zinc germanium nitride (space group Pna2_1), niobium replacing zinc / ML-DFT-HSE06 (remark: further charges may be stable) / transition level above valence band (+1/0): 3.07 eV